Rough figures, taken from calculations and perturbed at random

Q: What does approximate HSE06 give for substitutional gallium on the aluminum sublattice next to magnesium substituting for aluminum in theta-Al2O3?
A: The +1/0 level, VBM-referenced is 0.28 eV.

Q: What does approximate HSE06 give for W substituting for Hf adjacent to Y occupying one Hf site in monoclinic HfO2?
A: The binding energy of the complex formed via W_Hf(-1) + Y_Hf(-1) → W_Hf–Y_Hf(-2) is -0.2 eV.